Estimated by a model fitted to DFT

compound & theory & remark & result \\
\hline
Sr(001)/LiNbO$_{3}$(11−20) interface & estimated r2SCAN+rVV10 & this method failed a lab check: a work of adhesion's change between two substrates & interfacial cleavage energy 1.48 J/m² \\
Fd-3m Ca2Ta2O7(110) on Pnma YAlO3(100) & estimated r2SCAN+rVV10 & - & work of separation (WoS) 1.3 J/m² \\
cubic TiIr$_{3}$(111) deposited on orthorhombic Fe$_{3}$C(010) & estimated r2SCAN+rVV10 & - & work of separation (WoS) 5.2 J/m² \\
tetragonal Hf$_{2}$Si(101) deposited on rhombohedral GeTe(11-20) & estimated r2SCAN+rVV10 & this method failed a lab check: work of separation & work of separation (WoS) 1.96 J/m² \\
P-6m2 TaN(10-11) on Pm-3m LaPd3(111) & estimated r2SCAN+rVV10 & - & work of separation (WoS) 3.15 J/m² \\
rhombohedral Ni$_{3}$C(10-14) deposited on cubic CdTe(110) & estimated r2SCAN+rVV10 & this method failed a lab check: work of separation & work of separation (WoS) 2.23 J/m² \\
cubic Cu$_{3}$NbS$_{4}$(110) deposited on rhombohedral RbDyO$_{2}$(10-14) & estimated r2SCAN+rVV10 & - & work of separation (WoS) 0.91 J/m² \\
Pm-3m NdZn(110) on I4/mcm Ta5Si3(110) & estimated r2SCAN+rVV10 & - & work of separation (WoS) 3.15 J/m² \\
Fm-3m Au(100) on I-4m2 KGa3(112) & estimated r2SCAN+rVV10 & this method failed a lab check: work of separation & work of separation (WoS) 2.03 J/m² \\
Ti(0001) on HfSi(111) (FeB structure) & estimated r2SCAN+rVV10 & this method has passed no lab check, and failed one on pairs that react & interfacial cleavage energy 4.13 J/m² \\
cubic GdSb(100) deposited on cubic Mo$_{3}$Ge(100) & estimated r2SCAN+rVV10 & - & work of separation (WoS) 2.66 J/m² \\
hexagonal Tm(10-10) deposited on cubic Fe$_{4}$N(110) & estimated r2SCAN+rVV10 & - & work of separation (WoS) 3.42 J/m² \\
cubic TiN(100) deposited on hexagonal ZrNi$_{3}$(10-10) & estimated r2SCAN+rVV10 & - & work of separation (WoS) 2.62 J/m² \\
Na(110)/KBr(110) interface & estimated r2SCAN+rVV10 & this method failed a lab check: a work of adhesion's change between two substrates & interfacial cleavage energy 0.22 J/m² \\
orthorhombic NiGe(101) deposited on hexagonal V$_{2}$GaC(10-10) & estimated r2SCAN+rVV10 & - & work of separation (WoS) 2.16 J/m² \\
orthorhombic CoB(001) deposited on hexagonal Na$_{3}$Sb(0001) & estimated r2SCAN+rVV10 & this method failed a lab check: work of separation & work of separation (WoS) 1.42 J/m² \\
I4/mmm NbGa3(101) on Cmcm InI(010) & estimated r2SCAN+rVV10 & this method failed a lab check: work of separation & work of separation (WoS) 0.94 J/m² \\
Li(110)/YAlO$_{3}$(100) interface & estimated r2SCAN+rVV10 & this method failed a lab check: a work of adhesion's change between two substrates & interfacial cleavage energy 1.34 J/m² \\
orthorhombic Cu$_{3}$Ge(001) deposited on orthorhombic Sr$_{2}$Si(001) & estimated r2SCAN+rVV10 & this method failed a lab check: work of separation & work of separation (WoS) 1.85 J/m² \\
Ti(0001)/Ti-terminated Ti$_{3}$AlC$_{2}$(0001) interface & estimated r2SCAN+rVV10 & this method has passed no lab check, and failed one on pairs that react & interfacial cleavage energy 4.09 J/m² \\
C2/m TiO(20-1) on I41md TaP(101) & estimated r2SCAN+rVV10 & - & work of separation (WoS) 2.53 J/m² \\
Ca(001) on ZnO(10−10) (wurtzite structure) & estimated r2SCAN+rVV10 & this method failed a lab check: a work of adhesion's change between two substrates & interfacial cleavage energy 1.9 J/m² \\
monoclinic TaSb$_{2}$(10-1) deposited on hexagonal La$_{10}$Si$_{8}$O$_{3}$(10-10) & estimated r2SCAN+rVV10 & - & work of separation (WoS) 1.68 J/m² \\
orthorhombic ScGe(111) deposited on trigonal SiTe$_{2}$(0001) & estimated r2SCAN+rVV10 & - & work of separation (WoS) 1.08 J/m² \\
rhombohedral B$_{13}$C$_{2}$(01-12) deposited on orthorhombic Ta$_{3}$N$_{5}$(001) & estimated r2SCAN+rVV10 & this method failed a lab check: work of separation & work of separation (WoS) 3.44 J/m² \\
R-3c LaCuO3(11-20) on P-43m Cu3TaSe4(110) & estimated r2SCAN+rVV10 & this method failed a lab check: work of separation & work of separation (WoS) 0.92 J/m² \\
tetragonal Ni$_{3}$P(110) deposited on cubic ScPtSb(110) & estimated r2SCAN+rVV10 & this method failed a lab check: work of separation & work of separation (WoS) 2.18 J/m² \\
orthorhombic YSi(001) deposited on cubic RbAu(110) & estimated r2SCAN+rVV10 & this method failed a lab check: work of separation & work of separation (WoS) 1 J/m² \\
rhombohedral Ti$_{8}$C$_{5}$(01-12) deposited on cubic NaCl(100) & estimated r2SCAN+rVV10 & this method failed a lab check: work of separation & work of separation (WoS) 0.41 J/m² \\
hexagonal MoN(11-20) deposited on hexagonal MoSe$_{2}$(0001) & estimated r2SCAN+rVV10 & this method failed a lab check: work of separation & work of separation (WoS) 1.19 J/m² \\
cubic Cu$_{3}$Au(100) deposited on cubic Bi$_{2}$Ir$_{2}$O$_{7}$(100) & estimated r2SCAN+rVV10 & - & work of separation (WoS) 1.64 J/m² \\
orthorhombic Ga(100) deposited on hexagonal VB$_{2}$(10-11) & estimated r2SCAN+rVV10 & - & work of separation (WoS) 2 J/m² \\